{"compound": "InAs/In₀.₁₂₅Al₀.₄₃₇₅Ga₀.₄₃₇₅N heterojunction on a (0001) GaN substrate", "method": "ML-HSE06 + SOC", "predicted second layer's gap [eV]": 3.05}